Estimated by a model fitted to DFT

formula, symmetry, system, method, migration barrier [eV]
polar orthorhombic hafnium dioxide, Pca21, "Mn_i migration, q = +1", ML-predicted r²SCAN, 2.35